Estimated by a model fitted to DFT

When Mg on Si's site next to N on Si's site in diamond cubic Si [Fd-3m] is calculated with ML-predicted HSE06, the pair binding energy at total charge -1 is 2.5 eV.
We ran surrogate HSE06 on Zn on Si's site next to a vacancy of Si in low quartz (SiO2) and found that its stabilization energy of the pair in Zn_Si(+1) + v_Si(0) → Zn_Si–v_Si(+1) is 2.87 eV.
When a nearest-neighbor pair of substitutional silicon on the antimony sublattice and a germanium atom occupying a gallium site in zinc-blende GaSb [F-43m] is calculated with ML-HSE06, the binding energy of the pair in charge state 0 is 0.34 eV.
We ran ML-estimated HSE06 on the As_N-Li_i complex in beta-Si3N4 [P63/m] (remark: shallow levels aren't counted) and found that its location of ε(+2/+1) above the valence band edge is 0.46 eV.
We ran ML-predicted HSE06 on a nearest-neighbor pair of zinc in place of one tungsten atom and germanium on the tungsten site in bulk 2H-WSe2 and found that its equilibrium binding energy at the conduction band's bottom is -1.53 eV.
We ran ML-predicted r2SCAN on the Ba_Ta–V_Ta complex in TaN (WC-type) and found that its hopping barrier for long-range diffusion is 4.14 eV.
When a complex of Ge substituting for Zn and Mg replacing a Zn atom in wurtzite ZnO is calculated with ML-estimated HSE06, the neutral-state association energy is -0.01 eV.
We ran ML-predicted r2SCAN on Fe_int [+3] in litharge-type SnO and found that its migration barrier is 0.76 eV.
When mobile interstitial S, q = 0 in rutile SnO2 is calculated with ML-estimated r2SCAN, the migration energy is 0.71 eV.
When a complex of the La_Be substitutional defect and an interstitial C atom at nearest-neighbour separation in wurtzite BeO is calculated with ML-estimated HSE06 (remark: shallow levels aren't counted), the location of ε(+5/+3) above the valence band edge is 1.29 eV.
We ran surrogate r2SCAN on Ni on interstitial sites with charge 0 in LaAlO3 [R-3c] (rhombohedral) and found that its diffusion barrier is 1.27 eV.
We ran ML-r2SCAN on W interstitial, q = +6 in CdTe [F-43m] (zinc-blende) and found that its migration barrier is 1.82 eV.
When S replacing N paired with vanadium at an interstitial site in 2H-aluminum nitride is calculated with ML-estimated HSE06 hybrid DFT, the binding energy (positive if they attract) (S_N(0) + vanadium_i(-1) → S_N–vanadium_i(-1)) is 0.88 eV.
When As on Hf's site next to a vacancy of Zr in Hf0.5Zr0.5O2 in hafnia's polar orthorhombic form, with Hf and Zr in alternate (001) planes is calculated with ML-estimated HSE06, the binding energy of the -1 complex is 0.95 eV.
We ran ML-predicted HSE06 on substitutional Re on the Al sublattice paired with a N_i interstitial in theta-Al2O3 [C2/m] and found that its pair binding energy at total charge -2 is -0.08 eV.
We ran estimated HSE06 on Be on In's site next to interstitial Cl in bixbyite In2O3 and found that its binding energy (positive if they attract) (between neutral defects) is 2.72 eV.